Estimated by a model fitted to DFT

Formula, Symmetry, Case, Functional, Remark, Result
3C-carborundum, -, aluminum substitutional on carbon complexed with an oxygen substitutional on carbon (Al_C–O_C), ML-estimated HSE, -, association energy for Fermi level in the middle of the gap (energy released on pairing) 1.31 eV
alpha-quartz SiO2, P3221, interstitial C next to interstitial Na, surrogate HSE, -, association energy for (Cᵢ-Naᵢ)′ formed from Cᵢ′′ + Naᵢ• (energy released on pairing) 3.43 eV
ferroelectric orthorhombic hafnium(IV) oxide, -, sulfur substitutional on oxygen complexed with a titanium substitutional on hafnium (S_O–Ti_Hf), ML-estimated HSE, shallow levels aren't counted, (+4/+2) defect level above the top of the valence band 1.67 eV